formula  theory  remark  energy of formation [eV per atom]
amorphous C46H54 at 1.738 g/cm³  ML-r2SCAN+rVV10  a learned potential made the glass  0.05
amorphous Zr70Ti17Al13 oxide  ML-r2SCAN+rVV10  a learned potential made the glass  -3.56
amorphous Zn<sub>0.68</sub>Al<sub>0.27</sub>Sn<sub>0.05</sub>O<sub>1.19</sub>  ML-r2SCAN+rVV10  a learned potential made the glass  -2.07
amorphous Si<sub>0.45</sub>Zr<sub>0.36</sub>Al<sub>0.19</sub>O<sub>1.9</sub>  ML-r2SCAN+rVV10  a learned potential made the glass  -3.23
amorphous Fe<sub>0.85</sub>La<sub>0.1</sub>Cu<sub>0.05</sub>  ML-r²SCAN  a learned potential made the glass  0.15
amorphous Se<sub>0.56</sub>Sn<sub>0.34</sub>Ge<sub>0.1</sub>  ML-r2SCAN+rVV10  a learned potential made the glass  -0.28
amorphous Si49B32La19 oxide  ML-r2SCAN+rVV10  a learned potential made the glass  -3.01
amorphous In<sub>0.85</sub>Hf<sub>0.07</sub>Ni<sub>0.04</sub>Si<sub>0.04</sub>  ML-r²SCAN  a learned potential made the glass  0.03